Crystal & Space group & Case & Method & Remark & Result \\
\hline
Ga₁₉Sb₁₄S₆₇ glass (at.%) & - & - & ML-r²SCAN+D3 & a learned potential made the glass & energy of formation -0.35 eV per atom \\
HgCaTe₂ & R3m, rhombohedral & - & ML-r²SCAN and r²SCAN+rVV10 & - & ion-clamped dielectric constant 8.4 \\
amorphous SiO2/HfO2 with an oxide layer of 50% Ba and 50% Yb & - & - & ML-DFT (r2SCAN) & a learned potential made the glass; this method failed a lab check; the HfO2 is largely crystalline & ΔV_th -0.917 V \\
Ti₃VGa₂N₂ & P3m1, trigonal & - & an ML model of the bands' velocities (r²SCAN, with PBEsol's spin-orbit correction) & - & Drude plasma frequency calculated with r2SCAN 2.71 eV \\
4H-SiC covered by a-Sm₀.₉Lu₀.₁O₀.₉₁N₀.₃₉ & - & - & ML-r²SCAN with hybrid band edges & a learned potential made the glass; this method failed a lab check; 4f levels left out & CBO (Sm₀.₉Lu₀.₁O₀.₉₁N₀.₃₉ relative to 4H-SiC) -0.49 eV \\
RbPuO₂(AsO₄) & P1̄, triclinic & - & ML-DFT (r2SCAN) & - & average electron effective mass 13.4 mₑ \\
Bi₂Al₄O₉(001)/SrO(100) junction & - & - & ML-r²SCAN+rVV10 & this method failed a lab check & interfacial work of separation 0.57 J m⁻² \\
CrNiV₁₄ & P4/mmm, tetragonal & - & ML-DFT (r2SCAN) & - & ω_p 4.59 eV \\
interface of InAs with InₓGa₁₋ₓSb (x = 0.3125), strained to InP (001) & - & - & ML-HSE06 with spin–orbit coupling & this method failed a lab check & VBO (InAs relative to In₀.₃₁₂₅Ga₀.₆₈₇₅Sb) -0.83 eV \\
Cu₂HgIn₂Te₅ & Cm, monoclinic & antisite indium on the mercury sublattice & ML-r²SCAN with HSE06 band edges & further charges may be stable & donor level (+1/0) above E_v 0.60 eV \\
Si₀.₇₉Ca₀.₂₁O₁.₄₃₉N₀.₂₃₄ glass & - & - & ML-r²SCAN+rVV10 & a learned potential made the glass & formation energy E_f -2.76 eV per atom \\
SrSeO4 & Pnma & Li on Sr's site & ML-r²SCAN with HSE06 band edges & further charges may be stable & acceptor level (0/-1) above E_v 1.72 eV \\
Cu₂CdSiTe₂Li₂ & C2, monoclinic & - & ML-DFT (r2SCAN) & without LO-TO splitting & highest optical phonon frequency at Γ 423 cm-1 \\
InNbC₂ & R3̄m, rhombohedral & - & ML-r²SCAN, quasi-harmonic to first order & - & r2SCAN-calculated average linear thermal expansivity at T = 300 K 10.7 10⁻⁶/K \\
titanium monoselenide (TiSe) & Pnma, orthorhombic & (101) facet & an ML model of the study of adsorption in HSE06 (starting from r²SCAN's structures) & - & HSE06 ΔE_ads(H) -1.07 eV \\
RaAl2SnO6 & R3 & Al vacancy, in the growth that favours it most & ML-r²SCAN with HSE06 band edges & further charges may be stable & formation energy ΔE_f with the Fermi level at the center of the bandgap 3.66 eV \\